Within ML-r2SCAN+U, LiCaVF₆ in C2/c (300 K) is found to have an isotopically pure κph of 2.8 W m-1 K-1. Within ML-r²SCAN, RbGaGe₂₈P₄ in F4̄3m (temperature: 300) is found to have an isotropic average of the lattice thermal conductivity tensor at room temperature without isotopic disorder (phonon Boltzmann equation, r2SCAN meta-GGA) of 6 W m-1 K-1. NaBiSi₂O₆ in C2/c (300 K) was studied in ML-r²SCAN, where its isotopically pure κph equals 2.2 W m-1 K-1. Within ML-r²SCAN, Mg₂Zn₃Sb₂Te₃Se₅ in R3̄ is found to have an isotropic average of the lattice thermal conductivity tensor at room temperature without isotopic disorder (phonon Boltzmann equation, r2SCAN meta-GGA) of 1.7 W m-1 K-1. ytterbium(II) iodide in Pbca (300 K) was studied in ML-r²SCAN, where its isotopically pure κph equals 0.7 W m-1 K-1. Within ML-r2SCAN+U, TbCrTeO6 in P-31c (at 300 K) is found to have an isotopically pure κph of 12 W m-1 K-1. Within ML-r²SCAN, Ba₁₁Si₂Bi₂C₂N₆ in Fmmm is found to have an isotropic average of the lattice thermal conductivity tensor at room temperature without isotopic disorder (phonon Boltzmann equation, r2SCAN meta-GGA) of 0.8 W m-1 K-1. BaSrNiWO₆ in F4̄3m (300 K) was studied in ML-r2SCAN+U, where its isotopically pure κph equals 2.6 W m-1 K-1. Within ML-r²SCAN, Ra2ZnRhO6 in Fm-3m (at 300 K) is found to have an isotopically pure κph of 4 W m-1 K-1. C₁₉H₁₆FeOS in P3 (300 K) was studied in ML-r²SCAN, where its isotopically pure κph equals 1.7 W m-1 K-1. Within ML-r²SCAN, Cd₃SeS₂ in Fdd2 (300 K) is found to have an isotopically pure κph of 5 W m-1 K-1. RhSbSe in P213 (at 300 K) was studied in ML-r²SCAN, where its isotopically pure κph equals 17 W m-1 K-1.